Rh2Ge/AlP(001) interface | ML-r2SCAN meta-GGA | interface energy per unit area: 0.6 J/m^2
(110)-oriented tetragonal NbRh4Au4 surface (I4/mmm) | ML-r2SCAN meta-GGA | work function Φ: 5.0 eV
body-centered cubic Ni, isolated Al solute atom | ML-r2SCAN meta-GGA | dissolution energy from the elemental solute: -1.6 eV
monoclinic Nb5W5Mo2 (C2/m) | ML-HSE06 hybrid DFT | predicted energy gap: 0.0 eV
Cs(100) [Im-3m]/SiO2(101) [P41212] stack | ML-r2SCAN+rVV10 with HSE06 band edges (remark: this method failed a lab check) | barrier height ΦBn: 1.6 eV
amorphous As47Al10Se32Te11 | an ML model of a learned potential | ρ: 4.5 g cm⁻³
trigonal La2O2(CH2) (P-3m1), (0001) surface, from the bulk band edges | ML-r2SCAN meta-GGA | ionisation energy: 3.8 eV
triclinic Tl4PdSi2O7 (P-1) | ML-r2SCAN meta-GGA | formation enthalpy: -1.7 eV per atom